V2BrI3 (Ama2); ML-r2SCAN+U+rVV10 shifted to the HSE06 gap; c-axis refractive index at 589 nm: 2.1
CsKMg2Sb2 (P4mm); ML-r2SCAN+rVV10 shifted to the HSE06 gap; c-axis refractive index at 589 nm: 3.1
CsBe2Al7V2O18 (P-1); ML-r2SCAN+U shifted to the HSE06 gap; c-axis refractive index at 589 nm: 1.8
K2P6Pt3Rb4 (Cmcm, no. 63); ML-r2SCAN+rVV10 shifted to the HSE06 gap; c-axis refractive index at 589 nm: 3.7
Ca6KO17V4 (C2/m, no. 12); ML-r2SCAN+U shifted to the HSE06 gap; c-axis refractive index at 589 nm: 1.9
Cu17Ge2PbS15Sc (Pnma, no. 62); ML-r2SCAN shifted to the HSE06 gap; c-axis refractive index at 589 nm: 3.5
Ga2P2HCl (P21/m); ML-r2SCAN+rVV10 shifted to the HSE06 gap; c-axis refractive index at 589 nm: 2.6
O6Pu2Th (P-3m1, no. 164); ML-r2SCAN shifted to the HSE06 gap; c-axis refractive index at 589 nm: 2.3